formula & space group & theory & Debye temperature θ$_D$ [K] \\
\hline
AgCsZnSiSe4 & I-4 & ML-r²SCAN & 185 \\
ZrPtZn4 & P6/mmm & ML-r²SCAN & 324 \\